Within ML-DFT (r2SCAN), amorphous Si96Ta4 oxide (remark: a learned potential made the glass) is found to have an estimated E_g (with band tails) of 4.99 eV.

triclinic LaY(BO3)2 in P1 was studied in ML-r²SCAN, quasi-harmonic to first order, where its average linear CTE at 300 K (r2SCAN) equals 7.1 ppm/K.

monolayer BiOCl on TiSe2 was studied in ML-r²SCAN+rVV10 with HSE06 band edges (remark: this method failed a lab check), where its n-type Schottky barrier height equals 0.79 eV.

Within ML-DFT (r2SCAN), a NbSc gate electrode on Al2O3 (remark: a learned potential made the glass) is found to have a work of adhesion W_ad for rigid separation of 4.12 J m⁻².

Within ML-DFT (r2SCAN), orthorhombic LaNi5As2 in Immm is found to have a heat of formation of -0.50 eV atom⁻¹.

Within ML-DD-RSH-CAM with spin-orbit coupling, trigonal Al5Nb3O12 in P-3c1 is found to have an estimated bandgap energy of 2.66 eV.

monoclinic GdIn2O4 in Cm was studied in ML-r²SCAN+U and HSE06, where its ε_∞ equals 4.82.

The (20-1) surface of Tb3Si2Te8Cl in C2/c (from the bulk band edges) was studied in ML-DFT (r2SCAN) (remark: 4f levels left out), where its valence band maximum below the vacuum level equals 5.68 eV.

the BP(001)/HfGe interface was studied in ML-r²SCAN with HSE06 band edges (remark: this method failed a lab check), where its n-type Schottky barrier height equals 0.93 eV.

melt-quenched amorphous 52.2Al2O3-17.7Ta2O5-23CaO-7.1Li2O (mol%) was studied in ML-DFT (r2SCAN) (remark: a learned potential made the glass), where its static dielectric constant equals 11.0.

A (0 1 0)-oriented surface of orthorhombic PdN2Te in Cmcm was studied in ML-r²SCAN+rVV10, where its surface formation energy equals 0.11 J m⁻².

Within an ML model of a dielectric-dependent hybrid + spin-orbit coupling, the β-AlxIn1−xGaO3 (x = 0.5)/β-(InxGa1−x)2O3 (x = 0.125) interface on a (−201) β-Al1.5Ga0.5O3 substrate (remark: this method failed a lab check) is found to have a conduction band offset (β-In0.25Ga1.75O3 relative to β-Al0.5In0.5GaO3) of -0.08 eV.

Within ML-DFT (r2SCAN), tetragonal Cu5Be2Si2LaS10 in I-4 is found to have a bulk elastic modulus of 86 GPa.

a-Co86Zr6Fe5Al3 was studied in ML-DFT (r2SCAN) (remark: a learned potential made the glass), where its density ρ equals 8.48 g/cc.

Within ML-DFT (r2SCAN), a neutral C vacancy in Ba2TaTi2C2 in Immm (C-rich) is found to have a ΔE_f of 2.63 eV.

Within ML-DFT (r2SCAN), monoclinic FrNp3O9 in P2/m is found to have a heat of formation of -2.97 eV atom⁻¹.